Approximate values from a learned model for real and hypothetical materials:

When Au in dilute solid solution in Zr (P63/mmc, hexagonal) is calculated with ML-r²SCAN, the heat of solution from its element is -0.70 eV.
When Sm3Cu2Pd14PtPb3 (C2/m) is calculated with ML-r²SCAN, the formation energy is -0.52 eV/atom.
We ran ML-BEEF-vdW, on RPBE's structures on the (21-31) face of Mo6NdTe8 (R-3, rhombohedral) and found that its adsorption energy of O by BEEF-vdW is 0.02 eV.
When LaCsP4O12 (P21, monoclinic) is calculated with ML-r²SCAN, the electron effective mass is 16.5 m_e.